Estimates for ideal, clean interfaces

Compound, Method, Remark, Work of separation [J/m²]
cubic MgAu(110) with a tetragonal TaAs(103) overlayer, estimated r2SCAN+rVV10, -, 1.5
cubic SrO(100) with a cubic V3Sn(111) overlayer, estimated r2SCAN+rVV10, this method failed a lab check: work of separation, 1.7
monoclinic Ba2ZnO3(001) with a tetragonal Cu2CdSnS4(001) overlayer, estimated r2SCAN+rVV10, -, 0.7
TiSi2(021) [Cmcm] with a tetragonal TaRu(101) overlayer, estimated r2SCAN+rVV10, -, 3.9